At the ML-DFT (r2SCAN) level, SrPdO3 (C2/c) shows an estimated energy band gap of 1.31 eV.
At the ML-DFT (r2SCAN) level, monoclinic BiYTe3 (P2/c, monoclinic) shows an estimated energy band gap of 1.35 eV.